# Surrogate-model predictions for known or invented materials (not calculations)

[ML-r2SCAN+rVV10 shifted to the HSE06 gap] C12H12Cl2AlN (P2_1, No. 4): refractive index at a wavelength of 589 nm = 1.83
[ML-DFT (r2SCAN)] Ni7Ga (P2/m, No. 10): spectral position of the reflectivity minimum = 494 nm
[ML-r2SCAN+rVV10] Fe16H20Cu2MgN2O22 (P-1, No. 2): rate of change of the band gap with pressure = -12 meV/GPa
[ML-r2SCAN and r2SCAN+rVV10] Ba6Ge2TeSeS8 (P312, No. 149): electronic polarizability = 71 Å³ per formula unit
[ML-DFT (r2SCAN)] TaIr3B (Cccm, No. 66): largest phonon band gap = 195 cm-1
[ML-r2SCAN + spin-orbit coupling] Rb2ScAcS4 (C2, No. 5): conduction-band spin-splitting coefficient α = 0.0642 eV Å
[ML-r2SCAN + spin-orbit coupling] C13H8AgN3S2 (C2, No. 5): r²SCAN energy gap with spin-orbit interaction = 2.26 eV
[ML-r2SCAN with HSE06 band edges] BaSr2TeO6 (R-3), Te vacancy, in the growth that favours it most (remark: further charges may be stable): E_f(q = 0, EF = E_VBM) = 7.61 eV